Estimates, from a fitted model

Columns: ML-estimated static relative permittivity; ML-estimated polycrystalline bulk modulus [gigapascals]; ML-estimated band gap [electron-volts]
SrHf$_{0.88}$Ti$_{0.12}$O$_3$: 35, 159, 4.7
Mg$_3$N$_2$O$_8$: 5.9, 62, 4.7
BiSbTeS2: 120, 40.1, 0.42
Ba$_2$ZnGe$_2$S$_7$: 9, 42.0, 3.3
Ba2Nb0.9P0.1InLa0.036O6.05: 30, 147, 3.7
Ca$_4$Rb$_4$Mo$_6$WO$_{27}$: 7.4, 32.5, 4.0
Na$_2$Si$_4$RuH$_4$O$_{13}$: 5.9, 53, 2.7
Ba$_2$LaPO$_6$: 18, 106, 5.7
MgTiNb$_2$O$_8$: 25, 164, 3.6
AgCO: 8, 47.1, 2.6
Li$_2$Be$_2$Si$_6$O$_{15}$: 5.7, 94, 8.3
Mn2Si2CoO7: 9, 126, 4.3
LiCdAsO$_4$: 8, 75, 4.2
YHfTaO$_6$: 23, 169, 4.5
Sr$_2$NdNbO$_6$: 31, 131, 3.9
Rb$_3$Cr$_3$Ge$_2$O$_{13}$: 8, 36.6, 1.5
STe: 19, 17.0, 1.4
SrBrI: 9, 25.4, 5.5
Pr$_2$CoMnO$_6$: 18, 161, 1.2
Zr$_{0.97}$Se$_{1.92}$Te$_{0.08}$: 39, 36.4, 1.0
NdYO3: 22, 149, 5.4
CaTm$_2$O$_4$: 20, 124, 5.6
BeInGeS$_4$(SH): 9, 35.9, 3.2
CeV$_3$Br$_9$O$_5$: 7.0, 16.5, 1.6
K$_9$Sc$_3$PtI$_4$Br$_{18}$: 6.8, 13.1, 2.2
Sr$_3$MnSeO$_7$: 12, 100, 2.4
PbGeSeO$_6$: 23, 113, 3.9
La$_3$Mo(ClO$_2$)$_3$: 16, 84, 3.4
SmTiPO$_6$: 18, 124, 3.5
Ba$_2$Lu$_{0.25}$Ho$_{0.75}$NbCe$_{0.018}$O$_{6.04}$: 40, 147, 3.8
AlZnGeHSe$_5$: 9, 32.7, 2.5
AgCaGeHO$_4$: 11, 79, 3.2